SrAlO2Br (Cmcm) by ML-DFT (r2SCAN) -> CBM effective mass 0.40 mₑ